Estimates for ideal, clean interfaces

compound	theory	remark	result
cubic Co$_2$MnSi(110)/hexagonal WS$_2$(0001)	ML-estimated r²SCAN+rVV10	this method failed a lab check: work of separation	separation work 0.6 J m⁻²
bcc Ta(111)/rhombohedral RbHoSe$_2$(10$\bar{1}$4)	ML-estimated r²SCAN+rVV10	this method failed a lab check: work of separation	separation work 1.4 J m⁻²
γ′-Cu$_3$Al(021)/tetragonal BaS$_3$(100)	ML-estimated r²SCAN+rVV10	this method failed a lab check: work of separation	separation work 1.6 J m⁻²
Cmcm CaAg(001) on I4/mmm In(101)	ML-estimated r²SCAN+rVV10	-	separation work 1.6 J m⁻²
R-3m NaHF2(11-20) on P-3m1 Mg3Sb2(0001)	ML-estimated r²SCAN+rVV10	-	separation work 0.8 J m⁻²
orthorhombic V$_3$B$_4$(110)/tetragonal Ca$_4$Sb$_2$O(001)	ML-estimated r²SCAN+rVV10	this method failed a lab check: work of separation	separation work 1.3 J m⁻²
hexagonal Pd$_2$Si(0001)/orthorhombic AlTaO$_4$(001)	ML-estimated r²SCAN+rVV10	this method failed a lab check: work of separation	separation work 1 J m⁻²
Pt3Sn(111) on CaSnO3(001) (orthorhombic perovskite structure)	ML-estimated r²SCAN+rVV10	this method failed a lab check: a work of adhesion's change between two substrates	ideal work of separation (W$_{sep}$) 1.4 J m⁻²